Predictions of a model fitted to DFT for known or invented materials (not simulated directly).

crystal	space group	functional	bulk elastic modulus [GPa]
ZrNb₅Ru₆	P2/m	ML-r²SCAN	236